Estimates for ideal, clean interfaces

Within surrogate r2SCAN+rVV10, the Mo-terminated Mo2B(001) (CuAl2 type)/Ta(110) interface (remark: this method has passed no lab check, and failed one on pairs that react) is found to have an ideal work of separation of 5.55 J m⁻².